AgLi2PS4 (space group I-42m) by ML-r2SCAN meta-GGA → largest phonon frequency in the Brillouin zone 560 cm^-1
monoclinic BaCaCuO$_{3}$ (space group #12) by ML-r2SCAN meta-GGA → largest phonon frequency in the Brillouin zone 588 cm^-1
rhombohedral Fe$_{2}$Mo$_{3}$O$_{12}$ (space group #148) by ML-r2SCAN+U → largest phonon frequency in the Brillouin zone 1012 cm^-1
SrAuO(BiO3) (space group Pccn) by ML-r2SCAN meta-GGA → largest phonon frequency in the Brillouin zone 696 cm^-1
cubic AuLi$_{2}$Sb (space group #216) by ML-r2SCAN meta-GGA → largest phonon frequency in the Brillouin zone 342 cm^-1
monoclinic bismuth scandium oxide (space group #14) by ML-r2SCAN meta-GGA → largest phonon frequency in the Brillouin zone 676 cm^-1
orthorhombic Ba$_{4}$O$_{10}$PdTi$_{2}$ (space group #64) by ML-r2SCAN meta-GGA → largest phonon frequency in the Brillouin zone 796 cm^-1
cubic AsCsO$_{3}$ (space group #227) by ML-r2SCAN meta-GGA → largest phonon frequency in the Brillouin zone 900 cm^-1
orthorhombic Gd$_{3}$H$_{22}$Ir$_{3}$PtSr$_{2}$ (space group #62) by ML-r2SCAN meta-GGA → largest phonon frequency in the Brillouin zone 2108 cm^-1
monoclinic B$_{4}$GaK$_{3}$O$_{9}$ (space group #11) by ML-r2SCAN meta-GGA → largest phonon frequency in the Brillouin zone 1489 cm^-1
orthorhombic Cu$_{3}$NbS$_{2}$Se$_{2}$ (space group #35) by ML-r2SCAN meta-GGA → largest phonon frequency in the Brillouin zone 423 cm^-1
orthorhombic Li$_{2}$STe (space group #36) by ML-r2SCAN+rVV10 → largest phonon frequency in the Brillouin zone 440 cm^-1
rhombohedral AgAsLaNi$_{2}$ (space group #166) by ML-r2SCAN meta-GGA → largest phonon frequency in the Brillouin zone 238 cm^-1
orthorhombic Cl$_{7}$CsPu$_{2}$ (space group #65) by ML-r2SCAN+U → largest phonon frequency in the Brillouin zone 288 cm^-1
monoclinic O$_{5}$PRuSe (space group #14) by ML-r2SCAN+U → largest phonon frequency in the Brillouin zone 1121 cm^-1
tetragonal MgO$_{9}$P$_{4}$ (space group #85) by ML-r2SCAN+U → largest phonon frequency in the Brillouin zone 1303 cm^-1
orthorhombic Ca$_{2}$HfO$_{4}$ (space group #65) by ML-r2SCAN meta-GGA → largest phonon frequency in the Brillouin zone 662 cm^-1
monoclinic BaO$_{8}$Sn$_{2}$Sr$_{3}$ (space group #11) by ML-r2SCAN meta-GGA → largest phonon frequency in the Brillouin zone 746 cm^-1
Cs10Zn4O9 (space group P42/nmc) by ML-r2SCAN meta-GGA → largest phonon frequency in the Brillouin zone 589 cm^-1
ScZn (space group Pm-3m) by ML-r2SCAN meta-GGA → largest phonon frequency in the Brillouin zone 239 cm^-1
orthorhombic Eu$_{3}$Pb$_{2}$Sm$_{4}$Te$_{2}$Tl$_{2}$ (space group #30) by ML-r2SCAN meta-GGA → largest phonon frequency in the Brillouin zone 140 cm^-1
RuC4O4F6 (space group P-1) by ML-r2SCAN+rVV10 → largest phonon frequency in the Brillouin zone 1605 cm^-1
monoclinic AsOsSi (space group #4) by ML-r2SCAN+rVV10 → largest phonon frequency in the Brillouin zone 472 cm^-1
tetragonal BiGeNbO$_{6}$ (space group #102) by ML-r2SCAN meta-GGA → largest phonon frequency in the Brillouin zone 801 cm^-1